Surrogate-model predictions

[ML-estimated r2SCAN+rVV10] orthorhombic Pd7Se4 (100) on a cubic SrO (100) substrate (remark: this method failed a lab check: work of separation): work of separation = 1.1 J/m²
[ML-estimated r2SCAN+rVV10] Fm-3m Ag(111) on Pm-3n Nb3Au(110): work of separation = 2.9 J/m²
[ML-estimated r2SCAN+rVV10] cubic TmAu (110) on a monoclinic Nb2Se3 (10-1) substrate: work of separation = 1.8 J/m²
[ML-estimated r2SCAN+rVV10] Cmcm ZrSi2(001) on Fdd2 Y3Ge5(010): work of separation = 1.8 J/m²
[ML-estimated r2SCAN+rVV10] Pnma CoB(001) on Fm-3m Ag(111): work of separation = 2.6 J/m²
[ML-estimated r2SCAN+rVV10] Im-3m Nb(111) on P-3m1 ZrTe2(0001): work of separation = 1.9 J/m²
[ML-estimated r2SCAN+rVV10] P-3m1 NiTe2(0001) on F-43m ScPtSb(100) (remark: this method failed a lab check: work of separation): work of separation = 1 J/m²
[ML-estimated r2SCAN+rVV10] P4/mmm SrNb4O6(001) on P-3m1 Ag2F(01-11): work of separation = 1.9 J/m²
[ML-estimated r2SCAN+rVV10] I222 Ag2BaSnS4(010) on P63/mmc MnTe(0001): work of separation = 1.1 J/m²
[ML-estimated r2SCAN+rVV10] Ca(001) on LaPO4(001) (monazite structure) (remark: this method failed a lab check: a work of adhesion's change between two substrates): work of separation = 1 J/m²
[ML-estimated r2SCAN+rVV10] tetragonal Zr3Si (100) on a tetragonal Sr4As2O (001) substrate (remark: this method failed a lab check: work of separation): work of separation = 1.4 J/m²
[ML-estimated r2SCAN+rVV10] trigonal Ni2In3 (0001) on a cubic Li (110) substrate: work of separation = 2.1 J/m²
[ML-estimated r2SCAN+rVV10] rhombohedral Y2C (0001) on a hexagonal Mg (10-10) substrate: work of separation = 1.8 J/m²
[ML-estimated r2SCAN+rVV10] cubic Ni3Si (110) on an orthorhombic HfSi (001) substrate: work of separation = 4.2 J/m²
[ML-estimated r2SCAN+rVV10] hexagonal Co (10-10) on a cubic YN (100) substrate (remark: this method failed a lab check: work of separation): work of separation = 1.5 J/m²
[ML-estimated r2SCAN+rVV10] P63/mcm Zr5Al3C(10-10) on F-43m TiCoSb(110) (remark: this method failed a lab check: work of separation): work of separation = 2.9 J/m²